{"compound": "O5SbTa", "space_group": "P-1, No. 2", "method": "ML-r2SCANh", "electronic part of the relative permittivity (εel)": 4.26}
{"compound": "dibismuth trisulfate (Bi2(SO4)3)", "space_group": "C2/c, No. 15", "method": "ML-r²SCAN", "electronic part of the relative permittivity (εel)": 3.25}
{"compound": "Ba2O16Ti7", "space_group": "R-3, No. 148", "method": "ML-r²SCAN", "electronic part of the relative permittivity (εel)": 6.24}
{"compound": "BaBiO2I", "space_group": "Cmcm", "method": "ML-HSE", "electronic part of the relative permittivity (εel)": 4.24}